platinum(110) (Fm-3m) on strontium fluoride (111) (Fm-3m), fit 2 by ML-r2SCAN+rVV10 with HSE06 band edges (remark: this method failed a lab check) -> n-type Schottky barrier 4.1 eV
niobium(110) (Im-3m) on zinc orthostannate (010) (Imma) [spinel (110)] by ML-r2SCAN+rVV10 with HSE06 band edges (remark: this method failed a lab check) -> n-type Schottky barrier -0.1 eV
aluminum(110) (Fm-3m) on Cu2HgSiS4(110) (Pmn21) by ML-r2SCAN+rVV10 with HSE06 band edges (remark: this method failed a lab check) -> n-type Schottky barrier 0.5 eV
P4/mmm TaRu(101) on Cmc21 Ag5SbS4(110) by ML-r2SCAN+rVV10 with HSE06 band edges (remark: this method failed a lab check) -> n-type Schottky barrier 0.5 eV